# Values estimated by a neural network for materials that may not exist (not first-principles results)

Ag3La5 (I4/mcm) by ML-r2SCAN -> mass per unit volume 6.93 g cm⁻³
Ir2SiSr3Y3 (P2/m) by ML-r2SCAN -> mass per unit volume 5.64 g cm⁻³